Surrogate-model predictions

| Compound | Space group | System | Method | Result |
|---|---|---|---|---|
| alpha-aluminium oxide | - | complex formed by a manganese-for-aluminum substitution and a nitrogen-for-oxygen substitution | estimated hybrid DFT (HSE06) | association energy (energy released on pairing) for (Mn(Al)-N(O))⁺ from Mn(Al)⁺ + N(O)⁰ 1.01 eV |
| 4H-carborundum | P6₃mc | complex formed by a scandium-for-silicon substitution and a beryllium interstitial defect | ML-estimated hybrid DFT (HSE06) | association energy (energy released on pairing) for (Sc(Si)-Beᵢ)⁺ from Sc(Si)⁻ + Beᵢ²⁺ 1.96 eV |
| wurtzite gallium(III) nitride | - | complex formed by a cobalt interstitial defect and a sodium interstitial defect | ML-hybrid DFT (HSE06) | association energy (energy released on pairing) for (Coᵢ-Naᵢ)³⁺ from Coᵢ²⁺ + Naᵢ⁺ -0.75 eV |
| monoclinic HfO2 | P21/c | N on O's site next to interstitial N | surrogate hybrid DFT (HSE06) | association energy (energy released on pairing) for (N(O)-Nᵢ)⁰ from N(O)⁻ + Nᵢ⁺ 1.54 eV |